A fitted model's guesses for real and hypothetical materials (not simulated directly)

Calculations on Ba(AsF6)F (P-1) with ML-r2SCAN shifted to the HSE06 gap yield an efficiency of an ideal solar cell 0.5 μm thick by direct absorption of 0.0 %.
Calculations on Sr10P3Br5N2 (P1) with ML-r2SCAN+rVV10 shifted to the HSE06 gap yield an efficiency of an ideal solar cell 0.5 μm thick by direct absorption of 11.1 %.